Rough figures, taken from calculations and perturbed at random

Within approximate HSE06, a complex of antisite Ga on the Sb sublattice and Te substituting for Sb in zinc-blende GaSb is found to have a binding energy (positive if they attract) (Ga_Sb(-2) + Te_Sb(+1) → Ga_Sb–Te_Sb(-1)) of -0.02 eV.
Within approximate HSE06, a complex of Al substituting for Ga and Zn substituting for Ga in wurtzite GaN is found to have a binding energy (positive if they attract) (between neutral defects) of 0.14 eV.
A complex of a substitutional Ga dopant and a substitutional Sb dopant in c-Si was studied in approximate HSE06, where its binding energy (positive if they attract) (Fermi level at the valence band's top) equals 0.77 eV.
Within approximate HSE06, a complex of Zn substituting for Al and Zr substituting for Al in alpha-Al2O3 [R-3c] is found to have a binding energy (positive if they attract) (Zn_Al(0) + Zr_Al(+1) → Zn_Al–Zr_Al(+1)) of -0.01 eV.
A complex of Cd substituting for In and antisite P on the In sublattice in ZB InP was studied in approximate HSE06, where its binding energy (positive if they attract) (Cd_In(-1) + P_In(0) → Cd_In–P_In(-1)) equals 0.06 eV.
A complex of Ta substituting for Hf and a N interstitial in monoclinic HfO2 [P21/c] was studied in approximate HSE06 (remark: Ta_Hf–N_i can rearrange into a lower defect; N_i can rearrange into a lower defect), where its binding energy (positive if they attract) (between neutral defects) equals 2.88 eV.
Within approximate HSE06, Ge on Ga's site next to Si on Ga's site in β-Ga2O3 [C2/m] is found to have a binding energy (positive if they attract) (between neutral defects) of -0.19 eV.
Within approximate HSE06, a complex of C substituting for N and Mg substituting for B in c-BN is found to have a binding energy (positive if they attract) (C_N(0) + Mg_B(-1) → C_N–Mg_B(-1)) of 0.2 eV.
A complex of P substituting for C and a N interstitial in 4H-SiC was studied in approximate HSE06 (remark: N_i can rearrange into a lower defect), where its binding energy (positive if they attract) (P_C(+1) + N_i(+1) → P_C–N_i(+2)) equals -0.37 eV.
Within approximate HSE06, Sc on Hf's site next to Sc on Hf's site in HfZrO4 [Pc] (an ordered alloy) is found to have a binding energy (positive if they attract) (between neutral defects) of 0.94 eV.
Within approximate HSE06, interstitial H next to interstitial O in β-Si3N4 [P63/m] is found to have a binding energy (positive if they attract) (Fermi level at the valence band's top) of 0.71 eV.
Within approximate HSE06, N on O's site next to Y on Ge's site in alpha-quartz GeO2 [P3121] (remark: N_O–Y_Ge can rearrange into a lower defect; the host may rearrange around N_O–Y_Ge(+2); the host may rearrange around N_O(+2); Y_Ge can rearrange into a lower defect) is found to have a binding energy (positive if they attract) (N_O(+2) + Y_Ge(0) → N_O–Y_Ge(+2)) of 3.78 eV.
A complex of B substituting for Al and C substituting for N in wurtzite AlN was studied in approximate HSE06, where its binding energy (positive if they attract) (B_Al(0) + C_N(-1) → B_Al–C_N(-1)) equals 0.58 eV.
A complex of Cl substituting for S and N substituting for S in 2H-MoS2 was studied in approximate HSE06, where its binding energy (positive if they attract) (between neutral defects) equals 1.55 eV.
A complex of In substituting for Cd and a H interstitial in zinc-blende CdTe [F-43m] was studied in approximate HSE06, where its binding energy (positive if they attract) (between neutral defects) equals 1 eV.
A complex of La substituting for Zr and Nb substituting for Zr in monoclinic ZrO2 [P21/c] was studied in approximate HSE06 (remark: the host may rearrange around La_Zr–Nb_Zr(+2); the host may rearrange around La_Zr(+2)), where its binding energy (positive if they attract) (Fermi level at the host's own trapped hole's level) equals -0.09 eV.
A complex of Al substituting for Y and a vacancy on the Y sublattice in cubic Y2O3 [Ia-3] was studied in approximate HSE06 (remark: the host may rearrange around Al_Y–v_Y(0)), where its binding energy (positive if they attract) (Al_Y(0) + v_Y(0) → Al_Y–v_Y(0)) equals 0.75 eV.
Within approximate HSE06, a complex of Al substituting for Si and C substituting for O in alpha-quartz SiO2 [P3221] (remark: Al_Si–C_O(+3) may not be converged) is found to have a binding energy (positive if they attract) (Al_Si(+1) + C_O(+2) → Al_Si–C_O(+3)) of 5.19 eV.
A complex of N substituting for O and N substituting for O in copper oxide Cu2O [Pn-3m] was studied in approximate HSE06, where its binding energy (positive if they attract) (Fermi level at the conduction band's bottom) equals -0.34 eV.
A complex of N substituting for As and O substituting for As in zinc-blende GaAs was studied in approximate HSE06 (remark: the host may rearrange around N_As–O_As(-1); the host may rearrange around O_As(-1)), where its binding energy (positive if they attract) (N_As(0) + O_As(-1) → N_As–O_As(-1)) equals 0.08 eV.
A complex of Cl substituting for S and Na substituting for Zn in zinc-blende ZnS [F-43m] was studied in approximate HSE06, where its binding energy (positive if they attract) (Cl_S(+1) + Na_Zn(-1) → Cl_S–Na_Zn(0)) equals 0.61 eV.
A complex of a substitutional Be dopant and a substitutional P dopant in diamond (C) was studied in approximate HSE06, where its binding energy (positive if they attract) (Be_C(0) + P_C(+1) → Be_C–P_C(+1)) equals 1.49 eV.
Within approximate HSE06, a complex of N substituting for O and a H interstitial in hafnon (HfSiO4) is found to have a binding energy (positive if they attract) (N_O(-1) + H_i(+1) → N_O–H_i(0)) of 2.24 eV.
Within approximate HSE06, Cu on Zn's site next to In on Zn's site in wurtzite ZnO [P63mc] is found to have a binding energy (positive if they attract) (between neutral defects) of 0.77 eV.